formula; space group; method; estimated energy gap [eV]
ZrCa2O4; Pbca, no. 61; ML-GW (G0W0 from HSE06); 6.9
MgV4Se8; F-43m; ML-evGW0; 0.7
InLiNa3P3; P63/mcm, no. 193; ML-DD-RSH-CAM; 1.5
K31WTe16S32; Cm; ML-HSE06 hybrid DFT; 1.3
Co2Zr18MgN17; P3, no. 143; ML-HSE06 hybrid DFT; 0.0
SrKSbS4; P21/m, no. 11; ML-HSE06 hybrid DFT; 2.9
FrLa2AgS4; Cmcm; ML-HSE06 hybrid DFT; 2.4
MgB2C2; P-3m1; ML-HSE06 with spin-orbit coupling; 1.9